Machine-learning estimates, not calculations

With estimated HSE06 hybrid DFT, we obtain for a vacancy of Hf next to interstitial Co in monoclinic HfO2 in P21/c (remark: shallow levels aren't counted) a (3−/4−) CTL above the VBM of 5.2 eV.